Compound & Space group & Case & Functional & Remark & Result \\
\hline
TiIrO₄ & P2/c, no. 13 & - & ML-DFT-r2SCAN & - & estimated Eg 0.00 eV \\
Ni14GeAs & P4/mmm & - & ML-DFT-r2SCAN & - & elastic shear modulus 83 GPa \\
ZnBi2Si3O9(TeO3) & P213 & (100) surface & ML-DFT-r2SCAN & - & surface energy 0.80 J m-2 \\
Zn₃MnS₄ & P4̄3m, no. 215 & (211) face & ML-DFT-r2SCAN & - & surface energy 0.75 J m-2 \\
CaGe/6H-SiC (0001) metal-semiconductor junction & - & - & ML-r2SCAN with HSE06 band edges & this method failed a lab check & electron injection barrier 0.62 eV \\
Cu (copper) & Fm3̄m, no. 225 & dilute Mn solute & ML-DFT-r2SCAN & - & heat of solution with respect to the pure elemental solute 0.16 eV \\
LaRu2In2 & C2/m & - & ML-r2SCAN+rVV10 & - & enthalpy of formation -0.27 eV/atom \\
Ca₃Rh₄Si₄ & Immm, no. 71 & - & ML-DFT-r2SCAN & - & plasma frequency 3.47 eV \\
Ba₂Ge & Pnma, no. 62 & Hᵢ & ML-r2SCAN with HSE06 band edges & further charges may be stable & E(+/0) - E_VBM 0.27 eV \\
junction between In₀.₅Ga₀.₅As₀.₉₃₇₅Sb₀.₀₆₂₅ and MgSe on a (001) InP substrate & - & - & ML-HSE06 + spin-orbit coupling & this method failed a lab check & conduction band offset ΔEc (positive if lower in In₀.₅Ga₀.₅As₀.₉₃₇₅Sb₀.₀₆₂₅) 1.03 eV \\
TaIr/InAs (001) metal-semiconductor junction & - & - & ML-r2SCAN with HSE06 band edges & this method failed a lab check & electron injection barrier -0.36 eV \\
Fm-3m Ba2MgWO6(110) on P63mc ZnO(10-10) & - & - & ML-r2SCAN+rVV10 & this method failed a lab check & W_sep 1.18 J m-2 \\